Machine-learning estimates, not calculations

At the surrogate r2SCAN+rVV10 level, P-4m2 Ga2AsP(100) [zincblende (110)] on Ia-3 Y2O3(110) shows a work of separation of 1.64 J/m².
According to surrogate r2SCAN+rVV10, the ScAl3 (111) [Pm-3m]/SrHg (110) [Pm-3m] interface has a work of separation of 1.6 J/m².
At the surrogate r2SCAN+rVV10 level, the Ba2CaWO6 (101) [I4/m]/ZnCl2 (110) [Pna21] interface shows a work of separation of 0.48 J/m².
According to surrogate r2SCAN+rVV10, In (101)/NaTaO3 (001) (remark: this method failed a lab check: a work of adhesion's change between two substrates) has a work of separation of 0.55 J/m².